Surrogate-model predictions for real and hypothetical materials:

According to ML-r2SCAN+U, FrCs2Co2F9 (space group P63/mmc, no. 194) (at 300 K) has an isotopically pure lattice thermal conductivity of 0.9 W/(m K).
According to ML-r2SCAN+rVV10, K2NaSr6Zn3BAs8 (space group Ibam) (at 300 K) has an isotopically pure lattice thermal conductivity of 1.3 W/(m K).
According to ML-r2SCAN, RuPS (space group P21/c) (temperature: 300) has a mean lattice thermal conductivity with one isotope of each element at 300 K by the Boltzmann equation in r2SCAN of 42 W/(m K).
According to ML-r2SCAN+rVV10, Ba4In2Te2O5 (space group P4/mbm, no. 127) (at 300 K) has an isotopically pure lattice thermal conductivity of 2.0 W/(m K).
At the ML-r2SCAN level, PbHfTi2O8 (space group C2/c, no. 15) shows a mean lattice thermal conductivity with one isotope of each element at 300 K by the Boltzmann equation in r2SCAN of 4 W/(m K).
At the ML-r2SCAN level, HfPF (space group P21/c, no. 14) (at 300 K) shows an isotopically pure lattice thermal conductivity of 7 W/(m K).
According to ML-r2SCAN, RbNaTiO3 (space group C2/c) has a mean lattice thermal conductivity with one isotope of each element at 300 K by the Boltzmann equation in r2SCAN of 4 W/(m K).
At the ML-r2SCAN level, Rb2SrZn2O4 (space group C2/m, no. 12) (at 300 K) shows an isotopically pure lattice thermal conductivity of 2.3 W/(m K).
At the ML-r2SCAN+rVV10 level, ordered Ba0.5Ca0.5Br2O6 (space group P21/c, no. 14) (at 300 K) shows an isotopically pure lattice thermal conductivity of 1.0 W/(m K).
At the ML-r2SCAN+U level, ZnGaF5 (space group C2/c) (at 300 K) shows an isotopically pure lattice thermal conductivity of 2.9 W/(m K).
At the ML-r2SCAN level, Sc4N2Se3 (space group C2/m, no. 12) (at 300 K) shows an isotopically pure lattice thermal conductivity of 6 W/(m K).
At the ML-r2SCAN+rVV10 level, GaS (space group C2/m) (at 300 K) shows an isotopically pure lattice thermal conductivity of 13 W/(m K).
According to ML-r2SCAN+rVV10, TiSi31C32 (space group P-43m, no. 215) (temperature: 300) has a mean lattice thermal conductivity with one isotope of each element at 300 K by the Boltzmann equation in r2SCAN of 291 W/(m K).
According to ML-r2SCAN, KNdS2 (space group R-3m, no. 166) (at 300 K) has an isotopically pure lattice thermal conductivity of 4 W/(m K).
According to ML-r2SCAN, ordered K1.5Li0.5ThO3 (space group C2/c, no. 15) (at 300 K) has an isotopically pure lattice thermal conductivity of 1.6 W/(m K).
At the ML-r2SCAN level, Tl6MoO12 (space group R-3m, no. 166) (temperature: 300) shows a mean lattice thermal conductivity with one isotope of each element at 300 K by the Boltzmann equation in r2SCAN of 1.8 W/(m K).
At the ML-r2SCAN level, Rb2Ti4O9 (space group C2/m, no. 12) (temperature: 300) shows a mean lattice thermal conductivity with one isotope of each element at 300 K by the Boltzmann equation in r2SCAN of 2.7 W/(m K).
According to ML-r2SCAN+rVV10, CsMgAl2AgTeS4 (space group P-1, no. 2) (at 300 K) has an isotopically pure lattice thermal conductivity of 0.6 W/(m K).
At the ML-r2SCAN level, Cs2PbSi (space group I41cd, no. 110) (at 300 K) shows an isotopically pure lattice thermal conductivity of 0.27 W/(m K).
At the ML-r2SCAN level, ZrO(SO4) (space group C2/c, no. 15) (at 300 K) shows an isotopically pure lattice thermal conductivity of 2.2 W/(m K).
At the ML-r2SCAN level, NaBaNdGe3O9 (space group P212121, no. 19) (at 300 K) shows an isotopically pure lattice thermal conductivity of 1.3 W/(m K).
At the ML-r2SCAN level, H4Si3O4 (space group I-42d) (at 300 K) shows an isotopically pure lattice thermal conductivity of 4 W/(m K).
According to ML-r2SCAN+U, ScWO3 (space group R-3, no. 148) (at 300 K) has an isotopically pure lattice thermal conductivity of 15 W/(m K).
According to ML-r2SCAN, ZnSnSb2 (space group I-42d) (at 300 K) has an isotopically pure lattice thermal conductivity of 13 W/(m K).
According to ML-r2SCAN+U, V4Si3PbO12 (space group Cmc21, no. 36) (at 300 K) has an isotopically pure lattice thermal conductivity of 4 W/(m K).
According to ML-r2SCAN+rVV10, C6H9N3S (space group P21, no. 4) has a mean lattice thermal conductivity with one isotope of each element at 300 K by the Boltzmann equation in r2SCAN of 1.4 W/(m K).
At the ML-r2SCAN level, lithium formate monohydrate (CH3LiO3) shows a mean lattice thermal conductivity with one isotope of each element at 300 K by the Boltzmann equation in r2SCAN of 1.8 W/(m K).
According to ML-r2SCAN+rVV10, CdSbS2Br (space group C2/m) (at 300 K) has an isotopically pure lattice thermal conductivity of 1.0 W/(m K).
At the ML-r2SCAN+rVV10 level, Cs4Na2BiSb (space group P-6m2) (temperature: 300) shows a mean lattice thermal conductivity with one isotope of each element at 300 K by the Boltzmann equation in r2SCAN of 0.5 W/(m K).
At the ML-r2SCAN level, YRh3O6 (space group Pnma, no. 62) shows a mean lattice thermal conductivity with one isotope of each element at 300 K by the Boltzmann equation in r2SCAN of 10 W/(m K).
According to ML-r2SCAN, Sr2SiO4 (space group I4/mmm, no. 139) (at 300 K) has an isotopically pure lattice thermal conductivity of 13 W/(m K).
According to ML-r2SCAN, ordered Sr0.5Ca1.5Si (space group Pmc21, no. 26) (at 300 K) has an isotopically pure lattice thermal conductivity of 1.7 W/(m K).